| Compound | Space group | Case | Theory | Remark | Result |
|---|---|---|---|---|---|
| HgₓMg₁₋ₓTe (x = 0.0625)/In₀.₇₅Al₀.₂₅As₀.₁₂₅Sb₀.₈₇₅ heterojunction on In₀.₈₁₂₅Ga₀.₁₈₇₅Sb(001) | - | - | ML-HSE06 + spin-orbit coupling | this method failed a lab check | electron barrier from Hg₀.₀₆₂₅Mg₀.₉₃₇₅Te into In₀.₇₅Al₀.₂₅As₀.₁₂₅Sb₀.₈₇₅ -1.0 eV |
| LaZr4(CN2)2N5 | R3m | neutral N vacancy, N-rich | ML-r2SCAN meta-GGA | - | formation enthalpy 2.6 eV |
| Sc₃Al₂ZnBi₃O₁₃ | No. 36 | - | ML-r2SCAN meta-GGA | without LO-TO splitting | ω_max(Γ) 821 cm⁻¹ |
| CaNd4SmAl4Hg10 | I4/m | - | ML-DFT (PBEsol) | 4f levels left out | predicted Eg 0.0 eV |